# Surrogate-model predictions (not calculations)

| formula | symmetry | case | method | remark | result |
|---|---|---|---|---|---|
| Dy5Ga(BO3)6 | P-3, #147 | - | ML-DFT-r2SCAN | 4f levels left out | predicted band gap 5.7 eV |
| Sr4As2IBr | R-3m, #166 | - | ML-r2SCAN+rVV10 | - | hole mass 2.2 m_e |
| La7Y7TaPd9Au7 | Pmmm, #47 | - | ML-DFT-r2SCAN | - | shear modulus 25 GPa |
| Li2Hf2TaSi2B | P21/m, #11 | (0 0 1) face | ML-DFT-r2SCAN | - | work function 2.9 eV |
| TiO2–Y2O3 glass (92.5 mol% TiO2, 7.5 mol% Y2O3) | - | - | ML-r2SCAN+rVV10 | a learned potential made the glass | density 4.2 g/cm³ |
| LiEuLuSe3 | C2/m, #12 | - | ML-DFT-r2SCAN | - | energy of formation -2.0 eV/atom |
| Sr4RhTaO8 | Cmmm, #65 | substitutional La impurity at the Sr site | ML-r2SCAN with HSE06 band edges | further charges may be stable | transition level above valence band (0/-1) 3.1 eV |
| ZrO2–Al2O3–Nb2O5–B2O3 glass (69.3 mol% ZrO2, 16.3 mol% Al2O3, 7.8 mol% Nb2O5, 6.5 mol% B2O3) | - | - | ML-r2SCAN with HSE06's shift | a learned potential made the glass; this method failed a lab check | predicted Tauc gap 4.6 eV |
| Ti3Pt4Sb4 | I-42m, #121 | - | ML-DFT-HSE06 | - | predicted band gap 1.4 eV |
| ZrTe bilayer | - | - | ML-r2SCAN+rVV10 | this method failed a lab check | work of separation 0.49 J/m² |
| Al2SbAs | P-4m2, #115 | substitutional Mn impurity at the Al site | ML-DFT-HSE06 | further charges may be stable | transition level above valence band (0/-1) 0.3 eV |
| single-layer MoTe2 channel with an a-Sc0.7Y0.3O0.91N0.39 dielectric | - | - | ML-r2SCAN with hybrid band edges | a learned potential made the glass; this method failed a lab check | electron barrier 2.2 eV |
| Pt3Sn(111) on ZrO2(210) (polar orthorhombic hafnia structure) | - | - | ML-r2SCAN+rVV10 | this method failed a lab check | work of separation 1.3 J/m² |
| orthorhombic AlGaN2(010) [wurtzite (10-10)] with a thortveitite-type In2Si2O7(110) overlayer | - | - | ML-r2SCAN+rVV10 with HSE06 band edges | - | valence offset (film less substrate) -1.8 eV |
| Na3Fe2Sn4 | P63/mmc, #194 | (0001) face | ML-DFT-r2SCAN | - | surface energy 0.4 J/m2 |
| C8H16N2O2Se2 | P21/c, #14 | - | ML-r2SCAN+rVV10 | - | hole mass 5 m_e |
| magnesium tantalate (MgTa2O6) | C2, #5 | (0 2 1) face | ML-DFT-r2SCAN | - | surface energy 1.1 J/m2 |
| InGa3Tc2I5Cl9 | P-1, #2 | In/Tc site exchange, charge: 0 | ML-r2SCAN+rVV10 | - | energy to exchange two nearby atoms 2.3 eV |
| Zn2Pd3Sb2 | R3m, #160 | - | ML-DFT-r2SCAN | - | energy of formation -0.4 eV/atom |
| Fm-3m LaTe(100) on Pmc21 AlGaN2(010) [wurtzite (10-10)] | - | - | ML-r2SCAN+rVV10 with HSE06 band edges | this method failed a lab check | electron barrier 1.8 eV |
| Sn8Sb50Te42 glass (at.%) | - | - | ML-r2SCAN+rVV10 | a learned potential made the glass | density 6.1 g/cm³ |
| V3Cr13 | Amm2 | (102) surface | ML-DFT-r2SCAN | - | surface energy 2.7 J/m2 |
| gallium(III) telluride (Ga2Te3) | P21/m, #11 | - | ML-r2SCAN+rVV10 | - | mean electron mass 0.4 m_e |
| LiMgPdIr | F-43m, #216 | - | ML-DFT-r2SCAN | - | phonon-limited resistivity at 300 K 7 μΩ cm |
| GaAs0.5625P0.4375/Al0.0625Ga0.9375As on GaAs(001) | - | - | ML-HSE06 + spin-orbit coupling | this method failed a lab check | hole barrier from the first layer into the second -0.1 eV |
| AgP2F12 | P-1, #2 | neutral missing P atom, P-rich | ML-r2SCAN+rVV10 | - | defect formation energy 14.2 eV |
| MgTi3O7 | P4/mmm | - | ML-DFT-r2SCAN | without LO-TO splitting | top optical phonon 930 cm-1 |
| LiVCo4B4H2 | Fddd, #70 | - | ML-DFT-r2SCAN | - | plasma energy in r2SCAN 1.8 eV |
| SbPd2Rh2I2 | Imm2, #44 | - | ML-DFT-r2SCAN | - | plasma frequency 2.9 eV |
| Hg4Sr5Te | R-3m | - | ML-r2SCAN+rVV10 | - | predicted band gap 0.0 eV |
| BaZn3Sc2Os2O12 | Pn-3 | - | ML-r2SCAN+rVV10 | - | energy of formation -2.2 eV/atom |
| Ca8Rh2Pt | R-3 | (0001) surface | ML-DFT-r2SCAN | - | work function 2.7 eV |